Approximate values from a learned model for possibly hypothetical materials (not calculations).

With ML-DFT-HSE06, we obtain for La5As4Br in F-43m an estimated E_gap of 0.00 eV.
Calculations on the (1 3 0) surface of Al2TeSe2 in Cc (from the bulk band edges) with ML-DFT-r2SCAN yield an E_vac − E_VBM of 6.00 eV.
Calculations on the (10-10) surface of IrCa3Ba in P63/mmc with ML-DFT-r2SCAN yield a surface energy γ of 0.41 J m⁻².
Calculations on Co2MgRb2Cs4O6 in C2/m with ML-r2SCAN+rVV10 yield an effective mass of electrons of 0.80 m_0.